Estimated by a model fitted to DFT

1. SrPd2(111) grown on ThIr5(0001): estimated r2SCAN+rVV10 work of separation 3.52 J/m²
2. YIr2(111) grown on TbMg(110): estimated r2SCAN+rVV10 work of separation 2.85 J/m²